Al4Fe3Re3B5 in P4mm was studied in ML-r2SCAN, where its unscreened plasma frequency equals 2.17 eV.
Bi-doped SiO2 glass (6 cation % Bi) was studied in ML-r2SCAN+rVV10 (remark: a learned potential made the glass), where its formation energy E_f equals -2.91 eV atom⁻¹.
Within ML-r2SCAN, H9LaSr3 in Pmma is found to have a hole eff. mass of 0.86 mₑ.
As2BaSi2 in P42mc was studied in ML-r2SCAN+rVV10, where its hole eff. mass equals 0.33 mₑ.
rhombohedral gallium fluoride (10-14) on tetragonal CuBSe2(110) was studied in ML-r2SCAN+rVV10 (remark: this method failed a lab check), where its work of separation W_sep equals 0.80 J m-2.
Within ML-r2SCAN, Ti6Co5Rh in Immm is found to have a formation energy of -0.48 eV atom⁻¹.
Within ML-r2SCAN, the (130) facet of AcBeCsSe3 in Cmcm is found to have a VBM depth below vacuum of 4.67 eV.
C on O's site in CaSiO3 in Imma was studied in ML-HSE06 (remark: further charges may be stable), where its acceptor ionization energy (0/-1) equals 3.30 eV.
Within ML-HSE06, F10I7La35Si14Ta in R-3m is found to have a predicted VBM–CBM gap of 0.00 eV.
Within ML-r2SCAN+rVV10 with HSE06 band edges, a cubic SrN2O6(111)/monoclinic indium germanate (110) junction is found to have a valence band offset of SrN2O6 with respect to In2Ge2O7 of -0.99 eV.
Au6InY2 in C2/m was studied in ML-r2SCAN, where its formation energy equals -0.65 eV atom⁻¹.
Within ML-r2SCAN+rVV10, ordered V4Mo1.5W1.5O19 in P2/m is found to have a shear elastic modulus of 45.1 GPa.
Within ML-r2SCAN, Cr2GaGeTh in I4mm is found to have a formation energy of -0.42 eV atom⁻¹.
Within ML-r2SCAN+U+rVV10 on a learned potential's paths, Br vacancy migration in Br8FeNiNp in R-3m (ion charge: -1, path: the easiest) is found to have a diffusion barrier of 0.79 eV.
the interface between amorphous Zn0.6Al0.4O1.2 and 4H-SiC was studied in ML-r2SCAN with hybrid band edges (remark: a learned potential made the glass; this method failed a lab check), where its conduction band offset of Zn0.6Al0.4O1.2 with respect to 4H-SiC equals -0.80 eV.
Zn/Ti-doped Ga2O3 glass (15 cation % Zn and 7 cation % Ti) was studied in ML-r2SCAN (remark: a learned potential made the glass), where its static dielectric constant equals 12.2.